compound, method, remark, electron barrier [eV]
Nb2Se contact to AlN(0001), ML-r2SCAN with HSE06 band edges, this method failed a lab check, 1.7
V2AlC contact to SiGe(001), ML-r2SCAN with HSE06 band edges, this method failed a lab check, 0.6